Output of a DFT surrogate (not calculations).

When Cr2Pt2N (P63/mmc) is calculated with ML-DFT (r2SCAN), the bulk modulus is 219 GPa.
When ordered TiTe0.5Se1.5 (Pm, monoclinic) is calculated with ML-r2SCAN+rVV10, the bulk modulus is 33.4 GPa.